formula; symmetry; case; method; remark; result
(101̄)-oriented Mg₃(AsO₄)₂ surface; No. 14; -; ML-r2SCAN+U; -; surface energy σ 0.85 J/m^2
Rb2LiPaTe4; P2/m; -; ML-r2SCAN+rVV10; -; effective mass of electrons 9.3 m₀
hexagonal K₃Bi(0001) covered by hexagonal ZnO(101̄0); -; -; ML-r2SCAN+rVV10 with HSE06 band edges; -; VBO (ZnO − K₃Bi) -2.43 eV
ε-GaSe; -; Se-site I; ML-HSE; further charges may be stable; charge-state transition level (+1/0) referenced to the VBM 1.37 eV